PdSe2 (palladium diselenide) (P2_1/c), (100) facet, from the bulk band edges / ML-HSE / ionisation energy: 5.49 eV
LiMg2NiO4 (P212121) / ML-HSE / predicted Eg: 2.24 eV
ZnS (F-43m), Zr on Zn's site / ML-HSE (remark: further charges may be stable) / trap level Et − Ev (0/+1): 2.79 eV
Zr3CaO (Cmcm) / ML-r²SCAN / predicted Eg: 0.00 eV
CaxPb1−xZrO3 (x = 0.5)/Ba0.5Sr0.5Zr0.75Hf0.25O3 on SrTiO3(001) / an ML model of a dielectric-dependent hybrid + SOC (remark: this method failed a lab check) / CBO (Ba0.5Sr0.5Zr0.75Hf0.25O3 − Ca0.5Pb0.5ZrO3): -0.30 eV
amorphous Ni56C35N9 at 2.525 g/cm³ / ML-r2SCAN+rVV10 (remark: a learned potential made the glass) / E-modulus: 204 GPa
Mg24C9N4 (I4/m), neutral Va_N center, N-rich growth conditions / ML-r²SCAN / ΔEf: 3.47 eV
Sr3Mg3As2P2 (P2_1/c) / ML-r2SCAN+rVV10 / formation energy per atom: -1.24 eV atom⁻¹
cubic Ca (110) contact to rhombohedral Bi2Se3 (0001) / ML-r2SCAN+rVV10 with HSE06 band edges (remark: this method failed a lab check) / n-type Schottky barrier: -0.72 eV
TeO2 (tellurium(IV) oxide) (Fdd2), Va_O center, under the most favorable growth conditions for the defect / ML-r2SCAN with HSE06 band edges (remark: further charges may be stable) / formation energy with the Fermi level at midgap: 1.18 eV
Fe3GePo (P-6m2), (0001) facet / ML-r²SCAN / work function Φ: 4.20 eV
a-SiO2/a-HfO2 interface with Mg–Sc oxide interlayer (cation ratio 50:50) / ML-r²SCAN (remark: a learned potential made the glass; this method failed a lab check; the HfO2 is largely crystalline) / threshold voltage shift ΔVth: -0.256 V
GeS2 (germanium disulphide) (P2_1/c), As_Ge center / ML-r2SCAN+rVV10 with HSE06 band edges (remark: further charges may be stable) / acceptor ionization energy (−1/0): 2.14 eV
melt-quenched amorphous Te-Hf-Se (24 at.% Hf and 24 at.% Se, balance Te) / ML-r2SCAN+rVV10 (remark: a learned potential made the glass) / E-modulus: 28.1 GPa
Sr3ZrSe7 (Imm2) / ML-r2SCAN+rVV10 / direction-averaged phonon thermal conductivity of the isotopically pure crystal at 300 K from the Boltzmann transport equation with r2SCAN: 1.11 W/m-K
Mg8Si3GeS12 (P1) / ML-r²SCAN / formation energy per atom: -1.21 eV atom⁻¹